These calculated values have been blurred a little, so none is exact

* rock-salt MgO, F in place of one O atom next to a vacancy on the O site: approximate HSE06 (remark: at or just beyond a band edge in HSE06) transition level above valence band (+1/0) 6.19 eV
* wurtzite AlN, C_N-Hf_Al complex: approximate HSE06 association energy for C_N(-1) + Hf_Al(0) → C_N–Hf_Al(-1) -0.08 eV
* zinc-blende GaAs, interstitially diffusing C carrying total charge 0, unpaired electrons: 2: approximate r2SCAN (remark: The search reached its limit of time before it had tried every likely hop, so a lower path is likelier than usual; If the spin changes on the way, to 0 unpaired electrons, the barrier in r2SCAN could be as low as 0.86 eV; If the spin changes on the way, to 0 unpaired electrons, the barrier in HSE06 could be as low as 0.87 eV) kinetic barrier to long-range diffusion (in all three dimensions) 0.45 eV
* germanium, vacancy-assisted Se on Ge sites (with V_Ge), q = -2: approximate r2SCAN migration energy (in all three dimensions) 1.59 eV
* HfZrO4 [Pc], Ti-on-Hf substitution and a single Y atom replacing Zr on neighbouring sites, an ordered alloy: approximate HSE06 neutral-state association energy 0.3 eV
* zinc-blende BAs, Ni_i in the 0 charge state: approximate r2SCAN diffusion barrier (in all three dimensions) 0.94 eV
* litharge-type SnO, complex of F in place of one O atom and Ga substituting for Sn: approximate HSE06 E(+2/0) − E_VBM 0.35 eV
* monoclinic HfO2 [P21/c], Sr_Hf substitutional defect with substitutional Sr on the Hf site as its nearest neighbour: approximate HSE06 (remark: the host may rearrange around Sr_Hf–Sr_Hf(+1); a lower state of Sr_Hf–Sr_Hf(+1) may be missing; the host may rearrange around Sr_Hf(+2)) binding energy evaluated at the host's own trapped hole's level 0.5 eV
* α-quartz SiO2, Ge_Si-S_O pair: approximate HSE06 thermodynamic charge transition level (0/-1) from the valence band 6.84 eV
* bulk 2H-WS2, Cl occupying one S site immediately neighbouring Cl substituting for S: approximate HSE06 binding energy for all-neutral constituents 0.65 eV
* GeO2 [P3121], migration of interstitial sulfur, α-quartz, charge 0: approximate HSE06 rate-limiting migration barrier (along [0 0 1]) 0.71 eV
* TiO2, Ge interstitial in the +4 charge state, anatase: approximate r2SCAN migration barrier (in all three dimensions) 1.89 eV